Machine-learning estimates, not calculations

1. Pm-3m NbRh3(100) on Fd-3m YRh2(111): ML-predicted r2SCAN+rVV10 work of separation 4 J/m²
2. SiO2(10-10) [P3221] on top of CaGe2O5(10-1) [P-1]: ML-predicted r2SCAN+rVV10 work of separation 2.7 J/m²